Surrogate-model predictions

According to ML-HSE06, Ni_B + V_B complex in charge state -2 in BAs [F-43m] (zinc-blende) has a migration barrier of 3.57 eV. At the ML-estimated r2SCAN level, mobile interstitial Ge, q = -2 in AlN (wurtzite) shows a kinetic barrier to long-range diffusion of 1.53 eV. According to estimated r2SCAN, Se migration by the interstitial mechanism in C [Fd-3m] (diamond-cubic, charge 0) has a migration enthalpy of 4.87 eV. According to ML-predicted HSE06, Bi migration by the vacancy mechanism in SiC [F-43m] (3C, on C's site, paired with a vacancy of C, charge +1) has a migration barrier of 6.34 eV. According to ML-HSE06, the N interstitial, q = +5 in HfO2 [Pca21] (polar orthorhombic) has a diffusion barrier of 1.14 eV. According to ML-HSE06, B_Zn bound to a nearest-neighbour Zn vacancy carrying total charge -1 in ZnO (wurtzite) has a long-range migration barrier of 2.06 eV. According to surrogate r2SCAN, H_Ge + V_Ge complex in charge state 0 in Ge [Fd-3m] (diamond-cubic) has a migration barrier of 1.37 eV. At the ML-predicted r2SCAN level, vacancy-mediated Al_Si (V_Si partner) in fluorite-type CoSi2 shows a diffusion barrier of 1.96 eV. According to ML-predicted r2SCAN, Sb interstitial in the -1 charge state in SnO [P4/nmm] (tetragonal) has a long-range migration barrier of 0.75 eV. According to estimated r2SCAN, W migration by the interstitial mechanism in Ga2O3 [C2/m] (β-phase, charge +4) has a long-range migration barrier of 1.45 eV. At the ML-estimated r2SCAN level, N on interstitial sites carrying total charge -2 in GaSb (zinc-blende) shows a rate-limiting migration barrier of 1.14 eV. At the ML-predicted r2SCAN level, W atom at an interstitial site with charge 0 in LaAlO3 (rhombohedral) shows a migration enthalpy of 1.58 eV. According to ML-predicted r2SCAN, Sn atom at an interstitial site in charge state +2 in AlAs (zinc-blende) has an energy barrier for diffusion (excluding formation) of 1.4 eV. According to ML-r2SCAN, mobile interstitial As carrying total charge -1 in zircon, ZrSiO4 has a migration energy of 0.61 eV. At the ML-estimated r2SCAN level, substitutional Cl on the O sublattice diffusing with a O vacancy with charge +3 in La2O3 [P-3m1] (hexagonal) shows a migration energy of 0.85 eV. At the ML-HSE06 level, interstitial Sb in the +3 charge state in ZrO2 [P42/nmc] (tetragonal) shows a diffusion barrier of 1.87 eV. According to surrogate r2SCAN, the 0 state of Ge interstitial in zinc-blende ZnS has a migration barrier of 0.78 eV. According to ML-estimated HSE06, interstitial Be carrying total charge 0 in WSe2 [P63/mmc] (bulk 2H) has a rate-limiting migration barrier of 1.07 eV. At the ML-predicted DFT (r2SCAN) level, interstitial vanadium diffusion in GaAs [F-43m] (zinc-blende, singly positive) shows a migration barrier of 1 eV. At the surrogate r2SCAN level, the interstitial B atom in fcc Ir shows an energy barrier for diffusion (excluding formation) of 1.5 eV. According to estimated r2SCAN, interstitially diffusing Ge in the +4 charge state in InP [F-43m] (zinc-blende) has a migration energy of 1.92 eV. At the ML-r2SCAN level, vacancy-mediated Al diffusion in TiSi2 [Fddd] (C54, on Si's site, paired with a vacancy of Si) shows a migration barrier of 1.13 eV. At the estimated r2SCAN level, Ca_Ta + V_Ta complex in TaC (rock-salt) shows a long-range migration barrier of 4.63 eV. At the ML-HSE06 level, O(i)(-2) in wurtzite GaN shows a migration barrier of 2.11 eV. At the estimated r2SCAN level, the interstitial I atom with charge -1 in Sc2O3 [Ia-3] (bixbyite) shows a diffusion barrier of 1.71 eV. According to ML-predicted HSE06, Br hopping via vacancies in HfSiO4 [I41/amd] (zircon-type, on O's site, paired with a vacancy of O, charge +1) has a rate-limiting migration barrier of 4.22 eV. At the estimated r2SCAN level, N migration by the interstitial mechanism in GaP [F-43m] (zinc-blende, charge +1) shows a migration barrier of 1.43 eV. At the estimated r2SCAN level, Ga on interstitial sites in the 0 charge state in zinc-blende ZnTe shows a rate-limiting migration barrier of 0.97 eV. At the ML-predicted HSE06 level, interstitial Sb carrying total charge +3 in LiTaO3 (rhombohedral) shows a migration barrier of 2.05 eV. At the ML-estimated r2SCAN level, the +3 state of Nb_i in SnO2 (rutile) shows an activation energy for migration of 1.57 eV. According to estimated HSE06, the +2 state of interstitially diffusing S in GeO2 [P42/mnm] (rutile) has a migration barrier of 1.64 eV. According to surrogate HSE06, Cd(i) in charge state 0 in Y3Al5O12 [Ia-3d] (garnet) has a migration energy of 0.55 eV.